Mn3CoAs3 (#62), (100) face by ML-r²SCAN → workfunction 4.43 eV
C14H10FNb3O4 (#2) by ML-r2SCAN+rVV10 → electron effective mass 8.3 m_0